Surrogate-model predictions

| crystal | symmetry | case | functional | migration barrier [eV] |
|---|---|---|---|---|
| Y$_2$O$_3$ | No. 206 | S diffusing interstitially, bixbyite, q=+2 | estimated r²SCAN | 1.66 |